ML-r2SCAN+rVV10 gives TiS3 (10-1) covered by Ni2Si (001) (remark: this method failed a lab check) an ideal work of separation of 1.7 J/m^2.

ML-r2SCAN+rVV10 predicts that Fm-3m Pd(111) on P-62m SrAs(10-10) (remark: this method failed a lab check) has an ideal work of separation of 2.5 J/m^2.

ML-r2SCAN+rVV10 gives Te2SO7 (010) covered by SrF2 (110), lattice match 2 (remark: this method failed a lab check) an ideal work of separation of 0.2 J/m^2.

ML-r2SCAN+rVV10 predicts that TiS3 (001) covered by W2C (010) (remark: this method failed a lab check) has an ideal work of separation of 2.6 J/m^2.

ML-r2SCAN+rVV10 predicts that XeF4 (10-2) covered by Al (110) (remark: this method failed a lab check) has an ideal work of separation of 6.0 J/m^2.

ML-r2SCAN+rVV10 predicts that hexagonal BN (0001) covered by BeO (0001)A (remark: this method failed a lab check) has an ideal work of separation of 0.4 J/m^2.

ML-r2SCAN+rVV10 gives K3P (0001) covered by NbP (103) (remark: this method failed a lab check) an ideal work of separation of 0.8 J/m^2.

ML-r2SCAN+rVV10 predicts that PbTe (100) covered by Al (111) (remark: this method failed a lab check) has an ideal work of separation of 0.6 J/m^2.

ML-r2SCAN+rVV10 predicts that TlInSe2 (211) covered by Ba3P4 (110) (remark: this method failed a lab check) has an ideal work of separation of 0.8 J/m^2.

ML-r2SCAN+rVV10 predicts that monoclinic CaNb2O6 (010) covered by monoclinic HfO2 (10-1) (remark: this method failed a lab check) has an ideal work of separation of 1.9 J/m^2.

ML-r2SCAN+rVV10 gives WO3 (001) covered by NiTe2 (0001) (remark: this method failed a lab check) an ideal work of separation of 0.3 J/m^2.

ML-r2SCAN+rVV10 predicts that YAlO3 (100) covered by Mo5Si3 (110) (remark: this method failed a lab check) has an ideal work of separation of 1.8 J/m^2.

ML-r2SCAN+rVV10 gives MgTiO3 (01-12) covered by Pt (110), lattice match 2 (remark: this method failed a lab check) an ideal work of separation of 1.5 J/m^2.

ML-r2SCAN+rVV10 predicts that Fd-3m Lu2Sn2O7(110) on C2221 BaNb2O6(010) (remark: this method failed a lab check) has an ideal work of separation of 1.4 J/m^2.

ML-r2SCAN+rVV10 predicts that Cu3VSe4 (110) covered by Cu3Sn (100) (remark: this method failed a lab check) has an ideal work of separation of 0.9 J/m^2.

ML-r2SCAN+rVV10 gives NiSi3P4 (102) covered by InSb (100) (remark: this method failed a lab check) an ideal work of separation of 1.0 J/m^2.